{"compound": "2L-Ni(SH)2", "method": "ML-r2SCAN+rVV10", "remark": "this method failed a lab check", "work of adhesion [J/m2]": 0.44}
{"compound": "2L-ThCdTe6", "method": "ML-r2SCAN+rVV10", "remark": "this method failed a lab check", "work of adhesion [J/m2]": 0.32}
{"compound": "bilayer ZrSnSe", "method": "ML-r2SCAN+rVV10", "remark": "this method failed a lab check", "work of adhesion [J/m2]": 0.44}
{"compound": "bilayer CaSeS3", "method": "ML-r2SCAN+rVV10", "remark": "this method failed a lab check", "work of adhesion [J/m2]": 0.28}
{"compound": "2L-Cd(OH)2", "method": "ML-r2SCAN+rVV10", "remark": "this method failed a lab check", "work of adhesion [J/m2]": 0.55}
{"compound": "2L-Hf5P2Te4", "method": "ML-r2SCAN+rVV10", "remark": "this method failed a lab check", "work of adhesion [J/m2]": 0.38}
{"compound": "bilayer PuS3", "method": "ML-r2SCAN+rVV10", "remark": "this method failed a lab check", "work of adhesion [J/m2]": 0.32}
{"compound": "bilayer VO2", "method": "ML-r2SCAN+rVV10", "remark": "this method failed a lab check", "work of adhesion [J/m2]": 0.48}
{"compound": "2L-AgC2NH2Br", "method": "ML-r2SCAN+rVV10", "remark": "this method failed a lab check", "work of adhesion [J/m2]": 0.30}
{"compound": "2L-NiVTe4", "method": "ML-r2SCAN+rVV10", "remark": "this method failed a lab check", "work of adhesion [J/m2]": 0.40}
{"compound": "bilayer LaBr2", "method": "ML-r2SCAN+rVV10", "remark": "this method failed a lab check", "work of adhesion [J/m2]": 0.20}
{"compound": "two-layer As2S3 (bulk space group 2)", "method": "ML-r2SCAN+rVV10", "remark": "this method failed a lab check", "work of adhesion [J/m2]": 0.26}